Q: What does ML-r2SCAN+rVV10 give for IrO₂(100) on a BaB₂O₄(112̄0) substrate (remark: this method failed a lab check)?
A: The work of separation is 1.16 J/m².

Task: estimate the ML-r2SCAN+rVV10 result for Fd-3m ZnAl2O4(100) on Pnma LaYO3(100) (remark: this method failed a lab check).
Answer: work of separation 3.17 J/m²

Q: What does ML-r2SCAN+rVV10 give for I-4 Ni3P(101) on P6/mmm YGa2(10-11) (remark: this method failed a lab check)?
A: The work of separation is 3.03 J/m².

Task: estimate the ML-r2SCAN+rVV10 result for LiBr(100) on a monoclinic Ga₂O₃(100) substrate (remark: this method failed a lab check).
Answer: work of separation 0.41 J/m²

Q: What does ML-r2SCAN+rVV10 give for SrF₂(110) on an YSF(101̄0) substrate (remark: this method failed a lab check)?
A: The work of separation is 0.56 J/m².

Q: What does ML-r2SCAN+rVV10 give for Pt₂Si(101) on a Ca₂V₂O₇(001) substrate (remark: this method failed a lab check)?
A: The work of separation is 0.71 J/m².

Task: estimate the ML-r2SCAN+rVV10 result for Ag(111) on a NaScO₂(0001) substrate (remark: this method failed a lab check).
Answer: work of separation 0.46 J/m²

Q: What does ML-r2SCAN+rVV10 give for SrCaSn(100) on a BaAgSb(0001) substrate (remark: this method failed a lab check)?
A: The work of separation is 1.25 J/m².

Q: What does ML-r2SCAN+rVV10 give for CaMg₂N₂(0001) on a Ho(0001) substrate (remark: this method failed a lab check)?
A: The work of separation is 1.71 J/m².

Task: estimate the ML-r2SCAN+rVV10 result for NaErS₂(0001) on a SiO₂(110) [I4̄2d] substrate (remark: this method failed a lab check).
Answer: work of separation 0.86 J/m²

Task: estimate the ML-r2SCAN+rVV10 result for Y₂Si₂O₇(110) on a Bi₂O₃(101̄) substrate (remark: this method failed a lab check).
Answer: work of separation 0.85 J/m²

Task: estimate the ML-r2SCAN+rVV10 result for YRh₂(111) on a BaSiO₃(001) substrate (remark: this method failed a lab check).
Answer: work of separation 1.32 J/m²

Task: estimate the ML-r2SCAN+rVV10 result for Pm-3m RuAl(100) on R-3 NaBiO3(0001) (remark: this method failed a lab check).
Answer: work of separation 4.10 J/m²

Task: estimate the ML-r2SCAN+rVV10 result for P4/mmm MnPd(101) on Pnma SrCO3(101) (remark: this method failed a lab check).
Answer: work of separation 0.64 J/m²

Q: What does ML-r2SCAN+rVV10 give for Pm-3m ScAl3(110) on Fm-3m SrO(100) (remark: this method failed a lab check)?
A: The work of separation is 1.17 J/m².

Q: What does ML-r2SCAN+rVV10 give for Ti₂InN(0001) on a CoGa₃(111) substrate (remark: this method failed a lab check)?
A: The work of separation is 3.99 J/m².